Rough figures, taken from calculations and perturbed at random.

Result for the Al_Ge-Al_Ge associate in rutile GeO2, approximate HSE level, pairing energy for Fermi level at the valence band maximum (energy cost of separating the pair): about 0.34 eV.
The value we adopt for the approximate PBE0 pairing energy for (Ga_Si–Sn_Si)′ formed from Ga_Si′ + Sn_Si× (energy cost of separating the pair) of the Sn_Si-Ga_Si associate in alpha-quartz SiO2 is about 0.1 eV.
[approximate r²SCAN] The pairing energy for (Ga_Sn–Zn_Sn)′′ formed from Ga_Sn′ + Zn_Sn′ (energy cost of separating the pair) for the Zn_Sn-Ga_Sn associate in cassiterite (SnO2) is about 0.10 eV.
For the H_i-F_O associate in wurtzite BeO, the approximate PBE0 pairing energy for (F_O–H_i)× formed from F_O• + H_i′ (energy cost of separating the pair) is 1.76 eV.
At the approximate HSE level, the pairing energy for (Al_Zr–Ta_Hf)• formed from Al_Zr× + Ta_Hf• (energy cost of separating the pair) for the Ta_Hf-Al_Zr associate in ordered Hf0.5Zr0.5O2 (No. 7, long-range-ordered alloy) is 0.3 eV.
Note that the approximate HSE pairing energy for Fermi level in the middle of the gap (energy cost of separating the pair) for the H_i-V_Mo associate in 2H-MoS2 is about 2.37 eV.
The approximate HSE value of the pairing energy for (Hf_Si–Mg_Si)′ formed from Hf_Si× + Mg_Si′ (energy cost of separating the pair) for the Mg_Si-Hf_Si associate in quartz (SiO2) (No. 154) is 0.7 eV.
